VRhIrGa intermetallic [I$\bar{4}$m2] / ML-r²SCAN / estimated energy band gap 0.00 eV
UScSb2 [Fm-3m] / ML-r²SCAN / estimated energy band gap 0.00 eV
MoRu$_2$Ni intermetallic [P$\bar{3}$1m] / ML-r²SCAN / estimated energy band gap 0.00 eV
SrMn3O6 [Cmmm] / ML-r²SCAN / estimated energy band gap 0.28 eV
RbLiZrS3 [P21/m] / ML-r²SCAN / estimated energy band gap 1.93 eV
Y$_{20}$Ga$_{15}$Ir$_3$Ru$_2$ intermetallic [Pmm2] / ML-r²SCAN / estimated energy band gap 0.00 eV
Sr$_3$Au$_4$Ni$_4$ intermetallic [Immm] / ML-r²SCAN / estimated energy band gap 0.00 eV
praseodymium gadolinium molybdenum oxide (PrGd$_7$Mo$_{12}$O$_{48}$) [Cm] / ML-r²SCAN (remark: 4f levels left out) / estimated energy band gap 4.10 eV
Er$_3$Sr$_2$Ca$_3$ intermetallic [Cmcm] / ML-r²SCAN (remark: 4f levels left out) / estimated energy band gap 0.00 eV
cesium silver molybdenum selenide (CsAgMoSe$_4$) [P4$_2$/m] / ML-r2SCAN+rVV10 / estimated energy band gap 1.10 eV
Zr$_{30}$PtSn$_{18}$In$_5$ intermetallic [R$\bar{3}$m] / ML-r²SCAN / estimated energy band gap 0.00 eV
Cs$_2$HgSiTe$_4$ [C2] / ML-r2SCAN+rVV10 / estimated energy band gap 1.53 eV
LaScSiS [Cmcm] / ML-r²SCAN / estimated energy band gap 0.00 eV
Nb2Te4O13 [Pc] / ML-TASK / estimated energy band gap 3.43 eV
strontium zinc copper silicide (Sr$_3$Zn$_2$CuSi$_3$) [P$\bar{4}$2m] / ML-r²SCAN / estimated energy band gap 0.00 eV
scandium gallium hafnium oxide (ScGaHfO$_5$) [P1] / ML-r²SCAN / estimated energy band gap 4.44 eV